Within ML-DFT-HSE06, the SrCa₂Ge₃O₉ (010) surface [No. 2] (from the bulk band edges) is found to have a conduction band minimum below the vacuum level of 2.45 eV.

CsKSnBr₆ [No. 149] was studied in ML-DFT-HSE06, where its estimated E_gap with SO coupling equals 3.19 eV.

Within ML-r²SCAN+U+rVV10, KTlCa₂Cl₈ [No. 12] is found to have a hole effective mass along c of 5.7 m_0.

Within ML-r²SCAN+SOC, BaSr4Te3O14 [Cmce] is found to have a spin splitting of the valence band of 0.00 meV.